Surrogate-model predictions

Zr at a Sc site beside I at an O site in cubic Sc2O3 was studied in estimated HSE06, where its binding energy at E_F = the conduction band's bottom equals 0.75 eV. Ag on Hf's site next to Y on Hf's site in monoclinic HfO2 [P21/c] was studied in ML-HSE06, where its binding energy (Fermi level at the host's own trapped hole's level) equals 0.59 eV. The 1NN complex of an interstitial K atom with substitutional P on the Se site in 2H-WSe2 [P63/mmc] was studied in ML-HSE06, where its binding energy (positive if they attract) (P_Se(-1) + K_i(+1) → P_Se–K_i(0)) equals 0.52 eV. Within surrogate HSE06, the La_Si substitutional defect and Ti substituting for Si on neighbouring sites in β-Si3N4 is found to have a reaction energy gain for La_Si(+1) + Ti_Si(0) → La_Si–Ti_Si(+1) of 0.54 eV. Within ML-HSE06, the C_Ga-Li_i pair in wurtzite GaN (remark: shallow levels aren't counted) is found to have an energy of the +1/0 transition above the valence band top of 2.9 eV. Fe migration by the interstitial mechanism in TiO2 [P42/mnm] (rutile, charge +3) was studied in ML-predicted r2SCAN, where its activation energy for migration equals 1.19 eV. Within estimated HSE06, diffusing Se interstitials in charge state 0 in Al2O3 [C2/m] (θ-phase) is found to have an energy barrier for diffusion (excluding formation) of 0.2 eV. The nearest-neighbour configuration of the P monovacancy and Li at an interstitial site in zinc-blende GaP was studied in ML-predicted HSE06 (remark: shallow levels aren't counted), where its ε(+2/0) above the valence band maximum equals 0.78 eV. Within ML-estimated HSE06, the Ag_Si-Pd_Si complex in diamond cubic Si [Fd-3m] (remark: shallow levels aren't counted) is found to have a distance of the +1/0 level below the conduction band of 0.82 eV. Within ML-r2SCAN, C-site Ge with an adjacent C vacancy in TiC (rock-salt) is found to have a kinetic barrier to long-range diffusion of 4.82 eV. The nearest-neighbour pair of S on the O sublattice and the Ca-on-Si substitution in α-quartz SiO2 was studied in ML-predicted HSE06, where its complex binding energy, Ca_Si(0) + S_O(0) → Ca_Si–S_O(0) equals 3.74 eV. Within ML-predicted HSE06, a complex of tellurium replacing a germanium atom and a lithium interstitial in Ge-I (remark: shallow levels aren't counted) is found to have a ε(+3/+1) − E_V of 0.44 eV. Fe_int(+2) in ZrO2 [P21/c] (monoclinic) was studied in estimated r2SCAN, where its energy barrier for diffusion (excluding formation) equals 3.21 eV. The 1NN complex of a vacant Al site with the Na interstitial in wurtzite AlN was studied in surrogate HSE06, where its binding energy (positive if they attract) (v_Al(-1) + Na_i(+1) → v_Al–Na_i(0)) equals 2.31 eV. Within ML-HSE06, B occupying one Zr site as a nearest neighbour of Al occupying one Zr site in Hf0.5Zr0.5O2 in hafnia's polar orthorhombic form, with Hf and Zr in alternate (001) planes (remark: shallow levels aren't counted) is found to have a ε(+1/0) above the valence band maximum of 0.77 eV. Interstitial P atoms carrying total charge -1 in GeO2 (rutile) was studied in ML-predicted r2SCAN, where its migration enthalpy equals 1.51 eV.